Every entry in this file is a machine-learned estimate of what the listed functional would return, not a calculated or measured result. Some random noise has been added.

In estimated r2SCAN+rVV10, the relaxed work of separation associated with the interface between Ir(111) and tetragonal zirconia-structured HfO2(101) containing B at a coverage of 3/4 ML (remark: this method failed a lab check: a work of adhesion's change between two substrates) is 2.99 J/m².
Within estimated r2SCAN+rVV10, the relaxed work of adhesion for the Re(0001)/Ta-terminated Ta2B(001) stack with an amount of B equivalent to 0.13 ML between the layers (remark: this method has passed no lab check, and failed one on pairs that react) comes to 5.5 J/m².
The estimated r2SCAN+rVV10 number for the work of separation (relaxed, with the impurity staying on whichever surface gives the lower energy) of Mo(110) in contact with Sc2O3(110) across an interface containing F at 1/3 monolayer coverage (remark: this method failed a lab check: a work of adhesion's change between two substrates) is 1.7 J/m².
In this work, the relaxed adhesion energy (work per area to split the interface, minimized over which surface keeps the impurity) for the Cu(111)/Cu2O(111) stack with C at a dose of 7.5e14 cm^-2 between the layers (remark: this method failed a lab check: a work of adhesion's change between two substrates) at the estimated r2SCAN+rVV10 level is 1.34 J/m².
Question: For the RuAl(110)/Re-terminated ReB2(0001) stack with an amount of Al equivalent to 0.69 ML between the layers (remark: this method has passed no lab check, and failed one on pairs that react), what is the work of separation after relaxation in estimated r2SCAN+rVV10? Answer: 3.78 J/m².
Within estimated r2SCAN+rVV10, the relaxed work of separation (cost per unit area of detaching the film, with the impurity on the more favourable face) for an interface holding H at an areal density of 13.0 nm^-2 between Ir(111) and rutile-structured TiO2(101) (remark: this method failed a lab check: a work of adhesion's change between two substrates) comes to about 0.63 J/m².
Entry for Rh(001) on quartz-structured SiO2(0001) with an amount of F equivalent to 0.60 ML trapped beneath the film (remark: this method failed a lab check: a work of adhesion's change between two substrates): estimated r2SCAN+rVV10 relaxed adhesion energy (work per area to split the interface, minimized over which surface keeps the impurity) = about 0.4 J/m².
Estimated r²SCAN puts the impurity-modified work of separation for an overlayer of Co(0001) on Ta-terminated tungsten carbide-structured TaN(10-11) with N at an areal density of 5.1 nm^-2 at the buried interface (remark: not checked against measurements) at 3.25 J/m².
Property: relaxed interfacial work of separation; system: Co(0001)/tetragonal zirconia-structured ZrO2(001) with Al impurities at 7.0e14 cm⁻² between film and substrate (remark: not checked against measurements); estimated r²SCAN value: 1.39 J/m².
With estimated r²SCAN, the work of separation (relaxed, with the impurity staying on whichever surface gives the lower energy) for a film of Sr(111) on TaN-terminated Ta2N(-12-11) with 12.7 atoms/nm² of Cl at the interface (remark: not checked against measurements) is 0.27 J/m².
If estimated r2SCAN+rVV10 is used for an interface holding an amount of H equivalent to 1/3 ML between Rh(001) and ZnAl2O4(001) (remark: this method failed a lab check: a work of adhesion's change between two substrates), the resulting relaxed separation energy per unit area is about 1.2 J/m².
Going by estimated r²SCAN, the relaxed adhesion energy (work per area to split the interface, minimized over which surface keeps the impurity) for Mg(0001) on Ti2N(111) with H at a dose of 1.2e15 cm^-2 where the two meet (remark: not checked against measurements) should be 1.1 J/m².
